Properties predicted by machine learning for real and hypothetical materials (not first-principles results):

Calculations on Zr5Ca8Sr12O30 (001) (#63) with ML-r²SCAN yield a surface energy σ of 1.00 J m⁻². Calculations on Ti2HfSc2MoN6 (0001) (#164) with ML-r²SCAN yield a surface energy σ of 2.53 J m⁻².